Estimated by a model fitted to DFT

ML-estimated HSE06 run on 4H-SiC, single B atom replacing Si and the O_Si substitutional defect side by side finished: complex binding energy for total charge -1 = 0.41 eV
ML-HSE06 run on monoclinic HfO2, 1NN complex of Sc at a site normally held by Hf with an extra Cr atom between lattice sites finished: reaction energy gain for Sc_Hf(-1) + Cr_i(+4) → Sc_Hf–Cr_i(+3) = 1.44 eV